Estimated by a model fitted to DFT

* m-hafnium oxide, F–P defect pair (FO–PO): ML-estimated HSE06 binding energy (positive if they attract) (Fermi level at mid-gap) 0.52 eV